Properties predicted by machine learning.

Ca2MnB6O12 (10-11) surface (R-3, No. 148), from the bulk band edges; ML-HSE06; ionization energy 6.9 eV
DyZnAsO (0001) surface (R-3m, No. 166), from the bulk band edges; ML-HSE06 (remark: 4f levels left out); ionization energy 4.2 eV